Calculated results with some random noise added

Q: What does approximate HSE06 give for silicon in place of one hafnium atom next to substitutional silicon on the hafnium sublattice in m-HfO2?
A: The transition level below conduction band (+1/0) is 4.51 eV.